Machine-learning estimates, not calculations

ML-estimated HSE06 gives the nearest-neighbour pair of W at a site normally held by Zr and Si occupying one Zr site in monoclinic ZrO2 (P21/c) (remark: shallow levels aren't counted) a 0/-1 thermodynamic level below the CBM of 0.47 eV.
surrogate HSE06 gives Pt on Si's site next to interstitial Co in diamond cubic Si (Fd-3m) (remark: shallow levels aren't counted) a ε(0/-1) referenced to the valence band edge of 0.86 eV.
estimated HSE06 predicts that the Nb_Hf-Ta_Hf complex in monoclinic HfO2 has a binding energy (positive if they attract) (Nb_Hf(0) + Ta_Hf(+1) → Nb_Hf–Ta_Hf(+1)) of 0.06 eV.
surrogate HSE06 predicts that the 1NN complex of As at a site normally held by Mo with substitutional Si on the Mo site in bulk 2H-MoS2 (remark: shallow levels aren't counted) has a position of the 0/-1 level above the VBM of 0.25 eV.
ML-HSE06 gives a complex of the Ag_Be substitutional defect and C at a site normally held by O at nearest-neighbour separation in wurtzite BeO (remark: shallow levels aren't counted) a -1/-2 ionization level above the VBM of 5.39 eV.
ML-r2SCAN gives diffusing Ru interstitials [+4] in LiTaO3 (rhombohedral) a kinetic barrier to long-range diffusion of 2.97 eV.
estimated HSE06 gives the Sc-on-Si substitution and one Sb atom in place of a host Si atom side by side in 4H-SiC a E_B (neutral) of 3.01 eV.
ML-hybrid DFT (HSE06) predicts that the Cu interstitial adjacent to the vanadium interstitial in zinc-blende GaAs (remark: shallow levels aren't counted) has a transition level below conduction band (+2/+1) of 0.56 eV.
ML-HSE06 gives As substituting for O next to a vacancy on the Zr site in zircon, ZrSiO4 a pair binding energy at total charge +3 of 7.93 eV.
ML-HSE06 gives a complex of Li in place of one Al atom and Mn on the Al site in wurtzite AlN a binding energy of the complex formed via Li_Al(-2) + Mn_Al(-1) → Li_Al–Mn_Al(-3) of -1.06 eV.
estimated HSE06 gives the F_i defect as a nearest neighbour of substitutional Na on the Ga site in monoclinic Ga2O3 (remark: shallow levels aren't counted) a -1/-2 level, VBM-referenced of 1.86 eV.
ML-predicted HSE06 predicts that germanium substituting for indium beside gallium substituting for oxygen in bixbyite In2O3 (Ia-3) has an association energy for Ga_O(+1) + Ge_In(+1) → Ga_O–Ge_In(+2) of 0.83 eV.
estimated HSE06 gives Sn on the B sublattice and the Al-on-B substitution side by side in cubic BN a binding energy (positive if they attract) (Al_B(0) + Sn_B(+1) → Al_B–Sn_B(+1)) of -0.29 eV.
surrogate HSE06 gives a nearest-neighbor pair of a C_i interstitial and Na on the Mg site in MgO (Fm-3m) (remark: shallow levels aren't counted) a position of the +1/0 level above the VBM of 2.83 eV.
ML-r2SCAN predicts that the +2 state of Te on O moving with a neighbouring V_O in SiO2 (α-quartz) has a diffusion barrier of 4.03 eV.
ML-HSE06 predicts that a nearest-neighbor pair of Zr replacing a Si atom and a Sc atom occupying a Si site in beta-Si3N4 (P63/m) (remark: shallow levels aren't counted) has a position of the -1/-2 level above the VBM of 4.88 eV.
estimated HSE06 gives substitutional Zn on the Cu sublattice paired with an extra, interstitial F atom in cuprite (Cu2O) a binding energy (positive if they attract) (Zn_Cu(+1) + F_i(-1) → Zn_Cu–F_i(0)) of 0.8 eV.
ML-predicted HSE06 gives the first-neighbour pair formed by S on the N sublattice and Si at a site normally held by N in wurtzite GaN (remark: shallow levels aren't counted) a location of ε(+2/+1) above the valence band edge of 0.85 eV.
ML-estimated HSE06 gives S on O's site next to a vacancy of Al in sapphire (Al2O3) (remark: shallow levels aren't counted) a transition level below conduction band (+1/-1) of 5.85 eV.
surrogate HSE06 gives C on O's site next to interstitial Ni in wurtzite ZnO (P63mc) (remark: shallow levels aren't counted) a transition level above valence band (+2/+1) of 0.87 eV.
ML-HSE06 gives the Nb_Sn-N_i complex in rutile SnO2 (P42/mnm) (remark: shallow levels aren't counted) a (+2/+1) level measured from the valence band maximum of 1.48 eV.
ML-estimated HSE06 gives the C_Zn substitutional defect paired with the Mg-on-Zn substitution at nearest-neighbour distance in zinc-blende ZnS an equilibrium binding energy at mid-gap of 0.32 eV.
surrogate HSE06 gives a Zr_Si substitution next to a Na atom at an interstitial site in orthorhombic Si2N2O a complex binding energy, Zr_Si(-1) + Na_i(+1) → Zr_Si–Na_i(0) of 1.3 eV.
surrogate HSE06 predicts that a complex of a carbon atom occupying a boron site and yttrium in place of one boron atom in cubic BAs has a Fermi-level-dependent binding energy at mid-gap of 0.43 eV.
estimated HSE06 predicts that Sb in place of one Si atom paired with a H interstitial in SiGe, ordered as zinc blende (the real alloy is random) (remark: shallow levels aren't counted) has a +2/0 ionization level above the VBM of 0.06 eV.
ML-estimated HSE06 predicts that an extra Cu atom between lattice sites paired with a single C atom replacing O at nearest-neighbour distance in alpha-quartz GeO2 has a binding energy of the pair in charge state 0 of 2.21 eV.
surrogate HSE06 gives a zinc atom occupying an indium site beside iodine on the phosphorus site in zinc-blende InP an energy gain upon I_P(+2) + Zn_In(-1) → I_P–Zn_In(+1) of 0.95 eV.
ML-HSE06 gives a defect pair of the vanadium interstitial and magnesium replacing zinc in IGZO (InGaZnO4) (P2/m, No. 10) (alloy in an ordered configuration) a binding energy Eb (positive if bound) for (Mg_Zn–vanadium_i)^0 formed from Mg_Zn^0 + vanadium_i^0 of 0.09 eV.
surrogate HSE06 gives the 1NN complex of substitutional Te on the O site with the Al_Si substitutional defect in hafnon, HfSiO4 a binding energy of the pair in charge state -1 of 0.19 eV.
ML-predicted HSE06 predicts that boron at a zinc site next to a zinc vacancy in zinc-blende ZnSe (remark: shallow levels aren't counted) has a transition level above valence band (+1/0) of 0.34 eV.
surrogate HSE06 gives B atom at an interstitial site in the +1 charge state in HfZrO4 (ordered ferroelectric) a long-range migration barrier of 1.34 eV.
ML-HSE06 gives As substituting for O next to Se substituting for O in cubic Y2O3 (Ia-3) an energy lowering upon pairing, As_O(-1) + Se_O(0) → As_O–Se_O(-1) of 0.48 eV.